Learned estimates of DFT results (not calculations):

Calculations on OsIrZnAl2 (I4mm, no. 107) with ML-r2SCAN yield an elastic shear modulus of 114 GPa.